formula & method & valence offset (film less substrate) [eV] \\
\hline
tetragonal CdSnP2 (100) with a cubic TlCl (110) overlayer & ML-r2SCAN+rVV10 with HSE06 band edges & -1.10 \\